ZnInAlS4 (I-4), at 300 K by ML-r²SCAN -> lattice thermal conductivity 10 W/(m K)
KMnSb (potassium manganese antimonide) (P4/nmm), at T = 300 K by ML-r²SCAN+rVV10 -> lattice thermal conductivity 4 W/(m K)
HgNa$_{2}$GeSe$_{4}$ (I$\bar{4}$2m), at T = 300 K by ML-r²SCAN -> lattice thermal conductivity 0.5 W/(m K)
CdMg$_{2}$O$_{3}$ (cadmium magnesium oxide) (Cc), at T = 300 K by ML-r²SCAN -> lattice thermal conductivity 15 W/(m K)
CaZn$_{2}$O$_{3}$ (calcium zinc oxide) (Cc), at T = 300 K by ML-r²SCAN -> lattice thermal conductivity 7 W/(m K)
alpha-sodium disilicate, at T = 300 K by ML-r²SCAN -> lattice thermal conductivity 3.0 W/(m K)
AuVO$_{3}$ (gold vanadium oxide) (Imma), at T = 300 K by ML-r²SCAN -> lattice thermal conductivity 3.0 W/(m K)
ZnCdPF (P4/nmm), at T = 300 K by ML-r²SCAN -> lattice thermal conductivity 3.0 W/(m K)
TbPr4Ga3O12 (P-1), at 300 K by ML-r²SCAN -> lattice thermal conductivity 4 W/(m K)
Li3Sc(BO3)2 (P21/c), at 300 K by ML-r²SCAN -> lattice thermal conductivity 5 W/(m K)
RbFeBr4 (P21/m), at 300 K by ML-r²SCAN+U+rVV10 -> lattice thermal conductivity 0.4 W/(m K)
ZrNH (R$\bar{3}$m), at T = 300 K by ML-r²SCAN+rVV10 -> lattice thermal conductivity 25 W/(m K)